Learned estimates of DFT results.

ML-DFT (r2SCAN) run on cubic Nb₃Ni₂Pd (space group #227) finished: energy gain of the FM state over the most stable alternative spin configuration = 4 meV per magnetic atom
ML-r2SCAN+U run on Ba7RaLaFe7Ag8O24 (space group Cmce) finished: energy gain of the FM state over the most stable alternative spin configuration = -186 meV per magnetic atom